Machine-learning estimates, not calculations

Formula  Functional  Remark  Work of separation [J/m²]
trigonal TiTe2 (0001)/cubic HoS (100) stack  estimated r2SCAN+rVV10  -  0.8
orthorhombic AlO2H (100)/orthorhombic ScAlO3 (001) stack  estimated r2SCAN+rVV10  -  1.9
orthorhombic BaPd (010)/cubic AuZn (110) stack  estimated r2SCAN+rVV10  -  1.5
hexagonal WC (10-10)/cubic Cu3NbSe4 (100) stack  estimated r2SCAN+rVV10  this method failed a lab check: work of separation  1.1
I4/mcm Mo2B(001) on Fm-3m LaN(100)  estimated r2SCAN+rVV10  this method failed a lab check: work of separation  3.7
Pnma NiGe(011) on I4/mmm TiAl3(112)  estimated r2SCAN+rVV10  -  2.5
cubic Ir (100)/tetragonal YB4 (100) stack  estimated r2SCAN+rVV10  -  3.8
cubic RhSi (100)/orthorhombic ZrSi2 (010) stack  estimated r2SCAN+rVV10  -  3.2
orthorhombic Na3AgO2 (001)/cubic LiBr (100) stack  estimated r2SCAN+rVV10  -  0.4
cubic CdTe (110)/tetragonal ScVO4 (101) stack  estimated r2SCAN+rVV10  -  0.4
C2/m TaTe2(20-1) on Pm-3m FeNi3(110)  estimated r2SCAN+rVV10  -  1.6
rhombohedral Y2C (0001)/SiC (110) [F-43m] stack  estimated r2SCAN+rVV10  this method failed a lab check: work of separation  3.4
cubic TmTl (110)/monoclinic InGa3N4 (010) [wurtzite (11-20)] stack  estimated r2SCAN+rVV10  this method failed a lab check: work of separation  2.3
cubic Co2FeSi (100)/orthorhombic Bi2TeO6 (010) stack  estimated r2SCAN+rVV10  this method failed a lab check: work of separation  3.7
P-31c Ti6O(0001) on Fm-3m TiN(100)  estimated r2SCAN+rVV10  -  3.1
LiTaO3 (11−20)–CuAu (101) interface  estimated r2SCAN+rVV10  this method failed a lab check: a work of adhesion's change between two substrates  1.1
hexagonal C (0001)/cubic NbN (100) stack  estimated r2SCAN+rVV10  -  0.6
hexagonal YCu5 (10-10)/cubic Pb (111) stack  estimated r2SCAN+rVV10  -  1.8
monoclinic GdTaO4 (001)/tetragonal CaWO4 (001) stack  estimated r2SCAN+rVV10  -  2
cubic TbMg (100)/tetragonal Cu2ZnGeSe4 (001) stack  estimated r2SCAN+rVV10  this method failed a lab check: work of separation  2.9
HfN (110)–Pb (001) interface  estimated r2SCAN+rVV10  this method has passed no lab check, and failed one on pairs that react  1.9
hexagonal Os (0001)/tetragonal TaAs (103) stack  estimated r2SCAN+rVV10  -  3.4
rhombohedral RbTmO2 (10-14)/cubic ZrO2 (110) stack  estimated r2SCAN+rVV10  -  1.5
CaO (110)–TiN (001) interface  estimated r2SCAN+rVV10  this method failed a lab check: a work of adhesion's change between two substrates  1.2